- triclinic CoTa2VN4 (#1): ML-r2SCAN spin polarization ratio at the Fermi energy (absolute value) 1 %